Rough figures, taken from calculations and perturbed at random

At the approximate HSE06 level, a single Si atom replacing Hf immediately neighbouring a single O vacancy in hafnon, HfSiO4 shows a binding energy (attraction positive) for Si_Hf(0) + v_O(0) → Si_Hf–v_O(0) of 0.69 eV.
At the approximate HSE06 level, Mn interstitial, q = +2 in BN (hexagonal, unpaired electrons: 5) shows an activation energy for migration (within the (0 0 1) plane) of 0.54 eV.
According to approximate HSE06, the Al_Hf-F_O complex in HfO2 (Pca21) (remark: the host may rearrange around Al_Hf–F_O(+2)) has a transition level below conduction band (+2/+1) of 5.67 eV.
According to approximate r2SCAN, interstitial fluorine diffusion in GeO2 (P42/mnm) (rutile, charge -1) has a migration energy (along [0 0 1]) of 0.09 eV.
At the approximate HSE06 level, C on the Ga site paired with substitutional Mn on the Ga sublattice in wurtzite GaN shows a binding energy (positive if they attract) (C_Ga(+1) + Mn_Ga(+2) → C_Ga–Mn_Ga(+3)) of 0.32 eV.
At the approximate HSE06 level, aluminum on the indium site paired with a hydrogen interstitial in bixbyite In2O3 (Ia-3) shows a binding energy of the complex formed via Al_In(0) + H_i(+1) → Al_In–H_i(+1) of 0.01 eV.
At the approximate HSE06 level, Ga on Al's site next to a vacancy of Al in w-AlN (remark: Ga_Al–v_Al can rearrange into a lower defect) shows a -2/-3 thermodynamic level below the CBM of 3.8 eV.
At the approximate HSE06 level, P on the Si site beside Be on the Si site in 4H-SiC shows a binding energy at E_F = the conduction band's bottom of 1.08 eV.
At the approximate HSE06 level, a single Ge atom replacing Y paired with the Y monovacancy at nearest-neighbour distance in cubic Y2O3 (Ia-3) (remark: Ge_Y–v_Y(-4) may not be converged; some electrons of Ge_Y(-3) may be the host's own) shows a complex binding energy with E_F at the conduction band's bottom of -1.5 eV.
According to approximate HSE06, the Ta-on-Zr substitution in the first coordination shell of C occupying one O site in monoclinic ZrO2 (remark: the host may rearrange around C_O(+4)) has a binding energy (attraction positive) for C_O(+4) + Ta_Zr(+1) → C_O–Ta_Zr(+5) of -0.84 eV.
According to approximate HSE06, tungsten substituting for hafnium next to yttrium substituting for zirconium in HfZrO4 (Pc) (an ordered alloy) (remark: some electrons of W_Hf–Y_Zr(-4) may be the host's own; some electrons of W_Hf(-3) may be the host's own) has a binding energy of the pair in charge state -4 of -0.55 eV.
According to approximate HSE06, substitutional Si on the La sublattice paired with a H_i interstitial in hexagonal La2O3 has a binding energy for all-neutral constituents of 3.48 eV.
According to approximate r2SCAN, the +3 state of mobile interstitial La in YOF (rhombohedral) (remark: In r2SCAN the search met a form with two or more host atoms on other elements' sites, 3.7 eV under the path's top) has a migration enthalpy (within the (0 0 1) plane) of 4.06 eV.
According to approximate HSE06, Zn on Al's site next to a vacancy of Al in corundum (Al2O3) (remark: Zn_Al–v_Al(0) can rearrange into a lower defect; Zn_Al–v_Al can rearrange into a lower defect) has a 0/-1 level relative to the VBM of 1.25 eV.
At the approximate HSE06 level, Be at a Ga site paired with In replacing a Ga atom in β-Ga2O3 shows an equilibrium binding energy at the conduction band's bottom of -0.1 eV.
At the approximate HSE06 level, a nearest-neighbor pair of a P vacancy and a Se_P substitution in zinc-blende InP (remark: the host may rearrange around Se_P–v_P(0)) shows a ε(+2/0) referenced to the valence band edge of 1.01 eV.
At the approximate HSE06 level, substitutional Ga on the Si sublattice next to a Ni atom at an interstitial site in diamond cubic Si (Fd-3m) shows a binding energy (attraction positive) for Ga_Si(-1) + Ni_i(0) → Ga_Si–Ni_i(-1) of 0.37 eV.
At the approximate HSE06 level, an As_C substitution next to Mg substituting for C in cubic diamond (C) shows an energy of the +1/0 transition above the valence band top of 1.88 eV.
At the approximate HSE06 level, the Sc_Mg-H_i pair in rock-salt MgO (remark: at or just beyond a band edge in HSE06) shows a ε(0/-1) referenced to the valence band edge of 6.48 eV.
According to approximate r2SCAN, Au_int [+1] in AlAs (F-43m) (zinc-blende) has an energy barrier for diffusion (excluding formation) (in all three dimensions) of 0.55 eV.
At the approximate HSE06 level, a nearest-neighbor pair of a Zr atom occupying a Si site and B on the Si site in alpha-quartz SiO2 (P3221) shows a neutral-state association energy of 0.57 eV.
According to approximate HSE06, the 1NN complex of one F atom in place of a host O atom with interstitial H in zircon-type ZrSiO4 has a binding energy (positive if they attract) (F_O(0) + H_i(-1) → F_O–H_i(-1)) of 1 eV.
According to approximate HSE06, a complex of a germanium vacancy and the germanium vacancy in diamond-cubic Ge has a binding energy for v_Ge(-2) + v_Ge(-1) → v_Ge–v_Ge(-3) of 0.86 eV.
At the approximate HSE06 level, N interstitial [+3] in InGaZnO4 (P2/m) (ordered crystalline) shows a migration barrier (along [0 1 0]) of 1.21 eV.
At the approximate HSE06 level, the Sb_Sn substitutional defect next to Al at a site normally held by Sn in rutile SnO2 (P42/mnm) shows a charge-conserving binding energy for Al_Sn(0) + Sb_Sn(+1) → Al_Sn–Sb_Sn(+1) of 0.04 eV.
At the approximate r2SCAN level, Mn migration by the vacancy mechanism in Ag (Fm-3m) (fcc, on Ag's site, paired with a vacancy of Ag) shows a migration energy (in all three dimensions) of 0.57 eV.
According to approximate HSE06, H at an interstitial site immediately neighbouring P at a site normally held by Ge in SiGe, ordered as zinc blende (the real alloy is random) (remark: at or just beyond a band edge in HSE06) has a thermodynamic +2/0 level above the valence band of -0.44 eV.
According to approximate HSE06, the nearest-neighbour configuration of a vacancy on the Se sublattice and an empty W lattice site in 2H-WSe2 (remark: v_Se–v_W(-3) may not be converged) has a fixed-charge binding energy (q = -3) of 1.59 eV.
According to approximate HSE06, a single O vacancy as a nearest neighbour of N on the O sublattice in sinoite (Si2N2O) has a binding energy (positive if they attract) (N_O(0) + v_O(+2) → N_O–v_O(+2)) of 0.06 eV.
At the approximate HSE06 level, the 1NN complex of Be substituting for B with As occupying one B site in zinc-blende BAs shows a transition level above valence band (0/-1) of 1.07 eV.
According to approximate r2SCAN, interstitial zirconium diffusion in LiTaO3 (R3c) (rhombohedral, charge +4) (remark: The r2SCAN search in the smaller supercell gave a path whose top lies 0.2 eV above this path's highest saddle in that same cell; In r2SCAN the search met a form with two or more host atoms on other elements' sites, 1.7 eV under the path's top) has a rate-limiting migration barrier (in all three dimensions) of 3.93 eV.
According to approximate HSE06, the Se monovacancy directly beside Al at a site normally held by Zn in zinc-blende ZnSe (remark: the host may rearrange around Al_Zn–v_Se(-1)) has a transition level above valence band (+1/-1) of 2.29 eV.